Rough figures, taken from calculations and perturbed at random

We ran approximate HSE06 on interstitial O in polar orthorhombic HfO2 and found that its E(0/-2) − E_VBM is 2 eV. When As on N's site next to As on N's site in wurtzite GaN is calculated with approximate HSE06, the +2/+1 level relative to the VBM is 1.2 eV. When the first-neighbour pair formed by Ga at a site normally held by Si and an interstitial Fe atom in silicon is calculated with approximate HSE06, the transition level for +1/0 relative to the VBM is 0.61 eV. We ran approximate HSE06 on a C_N substitution next to a Zn_Al substitution in wurtzite AlN in P63mc (remark: C_N–Zn_Al(+3) has rearranged away from the named sites) and found that its +3/0 ionization level above the VBM is 0.5 eV. We ran approximate HSE06 on Si replacing a Zr atom next to a H interstitial in monoclinic ZrO2 and found that its energy of the +1/-1 transition above the valence band top is 3.62 eV. When W occupying one In site in the first coordination shell of H at an interstitial site in InGaZnO4 in P2/m (an ordered alloy) is calculated with approximate HSE06, the ε(+3/+2) referenced to the valence band edge is 2.54 eV. We ran approximate HSE06 on the C_O-F_O complex in α-Al2O3 (remark: C_O–F_O(-1) has rearranged away from the named sites) and found that its thermodynamic charge transition level (-1/-3) from the valence band is 7.61 eV.